- CrMo6S8 in R-3: ML-r2SCAN interband ε2 (0.5 eV) 20.7
- YRu2B2 in I4/mmm: ML-r2SCAN interband ε2 (0.5 eV) 22.3
- La9Be4Zn2Sn3Pt6S3 in P-62m: ML-r2SCAN interband ε2 (0.5 eV) 40.0
- Sr2Cu4GaGe3 in P-4m2: ML-r2SCAN interband ε2 (0.5 eV) 54
- MgPt4Ir3 in C2/m: ML-r2SCAN interband ε2 (0.5 eV) 183
- Sc4GeCo2Au in R-3m: ML-r2SCAN interband ε2 (0.5 eV) 38.4
- SrLa3Te4 in R-3m: ML-r2SCAN+rVV10 interband ε2 (0.5 eV) 13.6
- Ca2Zn3Sb4 in Cmce: ML-r2SCAN+rVV10 interband ε2 (0.5 eV) 23.7
- Mg2Pd3Zn3 in Pmmm: ML-r2SCAN interband ε2 (0.5 eV) 81
- CuSbSe in C2/m: ML-r2SCAN interband ε2 (0.5 eV) 7.2
- SrRu4Au3F15 in P63/mmc: ML-r2SCAN interband ε2 (0.5 eV) 2.96
- Mg3HfCu8 in P3m1: ML-r2SCAN interband ε2 (0.5 eV) 148